According to ML-r²SCAN with hybrid band edges, amorphous Zr0.9Al0.1O1.95/SiGe (remark: a learned potential made the glass; this method failed a lab check) has a conduction-band offset ΔEc (Zr0.9Al0.1O1.95 relative to SiGe) of 1.6 eV.
At the ML-r²SCAN with hybrid band edges level, amorphous Ga0.9Y0.1O1.5 on GaN (remark: a learned potential made the glass; this method failed a lab check) shows a conduction-band offset ΔEc (Ga0.9Y0.1O1.5 relative to GaN) of 0.5 eV.
At the ML-r²SCAN with hybrid band edges level, amorphous Zr0.6Hf0.4O2/single-layer WSe2 (remark: a learned potential made the glass; this method failed a lab check) shows a conduction-band offset ΔEc (Zr0.6Hf0.4O2 relative to WSe2) of 1.2 eV.
According to ML-r²SCAN with hybrid band edges, amorphous Hf2B2O7/GaN (remark: a learned potential made the glass; this method failed a lab check) has a conduction-band offset ΔEc (Hf2B2O7 relative to GaN) of 2.8 eV.
According to ML-r²SCAN with hybrid band edges, amorphous La0.9Ga0.1O1.5/InSb (remark: a learned potential made the glass; this method failed a lab check) has a conduction-band offset ΔEc (La0.9Ga0.1O1.5 relative to InSb) of 3.2 eV.
According to ML-r²SCAN with hybrid band edges, amorphous Be2Tm2O5 on 4H-SiC (remark: a learned potential made the glass; this method failed a lab check; 4f levels left out) has a conduction-band offset ΔEc (Be2Tm2O5 relative to 4H-SiC) of 0.9 eV.
According to ML-r²SCAN with hybrid band edges, amorphous SiO2/Ga2AsSb (remark: a learned potential made the glass; this method failed a lab check) has a conduction-band offset ΔEc (SiO2 relative to Ga2AsSb) of 4.1 eV.
At the ML-r²SCAN with hybrid band edges level, amorphous La0.6Sc0.4O1.29N0.14/4H-SiC (remark: a learned potential made the glass; this method failed a lab check) shows a conduction-band offset ΔEc (La0.6Sc0.4O1.29N0.14 relative to 4H-SiC) of 0.2 eV.